{"compound": "tetragonal Te₂Rh₄YGe", "space_group": "P4/mmm", "system": "(113) face", "method": "ML-DFT-r2SCAN", "surface energy [J/m2]": 0.77}
{"compound": "Ga₀.₆₈₇₅Al₀.₃₁₂₅As/Al₀.₅In₀.₅As heterostructure, coherently strained to (001)-oriented InP", "method": "ML-HSE06 + spin-orbit coupling", "remark": "this method failed a lab check", "hole barrier from the first layer into the second [eV]": 0.29}
{"compound": "monoclinic ordered AuBSe₁.₅S₀.₅", "space_group": "C2", "method": "ML-r²SCAN, quasi-harmonic to first order", "mean linear thermal expansion at 300 K by r2SCAN [10⁻⁶/K]": 9.6}
{"compound": "Y2AsLuO6", "space_group": "Imm2", "method": "ML-r²SCAN+U, with HSE06's ε∞", "static permittivity": 12.4}
{"compound": "Sr3MoO6", "space_group": "R-3", "system": "(21-34) surface", "method": "ML-DFT-r2SCAN", "ionization energy [eV]": 4.09}
{"compound": "monoclinic Ba₃Cu₃Ge₃C₂N", "space_group": "Pm", "method": "ML-DFT-r2SCAN", "energy of formation [eV/atom]": -0.38}
{"compound": "tetragonal GeSe₂", "space_group": "I4̄2d", "system": "(110) face, from the bulk band edges", "method": "ML-DFT-r2SCAN", "ionization energy [eV]": 6.07}
{"compound": "film of VPd₂ on Si(110), with segregated Be", "method": "ML-DFT-r2SCAN", "interface energy [J/m²]": -0.61}